Approximate values from a learned model for materials that may not exist:

We ran ML-HSE on LiAgGeO$_{3}$ in C2/c and found that its enthalpy of formation is -1.43 eV atom⁻¹. We ran ML-r²SCAN+rVV10 with HSE06 band edges on a cubic triiron silicide (110) contact on tetragonal CuPN$_{2}$(100) (remark: this method failed a lab check) and found that its electron barrier height is 2.19 eV. When ZrCoAl in P$\bar{6}$2m is calculated with ML-r²SCAN, the estimated E$_{g}$ is 0.00 eV. We ran ML-HSE on CsYMgCl6 in P312 and found that its estimated E$_{g}$ is 6.63 eV. When Na$_{2}$GaBO$_{4}$ in I$\bar{4}$ is calculated with ML-r²SCAN, the incompressibility is 109 GPa. When zinc sulfide (110) contacted by hafnium nitride is calculated with ML-r²SCAN, the γ$_{int}$ is 0.77 J m-2. When NaTaO3 in Pbcn is calculated with ML-r²SCAN, the α$_{V}$/3 at room temperature is 11.1 ppm/K. When amorphous Co85Ba7Ta4Cr4 is calculated with ML-r²SCAN (remark: a learned potential made the glass; the modulus is about 15% above a fully relaxed glass's), the Young's modulus is 103 GPa. We ran ML-r²SCAN+rVV10 on AgBiPtS$_{3}$ in P2$_{1}$2$_{1}$2$_{1}$ and found that its valence-band hole effective mass is 1.18 m_0. When tantalum(100)/zirconium trisulfide monolayer is calculated with ML-r²SCAN+rVV10, the unrelaxed W$_{sep}$ is 6.49 J m-2. When the (10-13) facet of AuBa6N in No. 162 is calculated with ML-r²SCAN+rVV10, the work function Φ is 2.46 eV. We ran ML-r²SCAN on LiMgInF$_{6}$ in Cc and found that its enthalpy of formation is -3.24 eV atom⁻¹. When non-crystalline (La$_{2}$O$_{3}$)$_{0.375}$(ZrO$_{2}$)$_{0.438}$(Ta$_{2}$O$_{5}$)$_{0.188}$ is calculated with ML-r²SCAN+rVV10 (remark: a learned potential made the glass), the formation energy is -3.60 eV atom⁻¹. We ran ML-r²SCAN, quasi-harmonic to first order on CdAl$_{2}$S$_{4}$ in Cmcm and found that its r2SCAN-calculated average linear thermal expansivity at room temperature is 8.0 ppm/K. We ran ML-r²SCAN on LaAcCrO$_{6}$ in P312 and found that its electronic part of the relative permittivity (ε$_{el}$) is 5.71. When silicon(111) contacted by RhSn$_{2}$ is calculated with ML-r²SCAN, the γ$_{int}$ is 0.47 J m-2.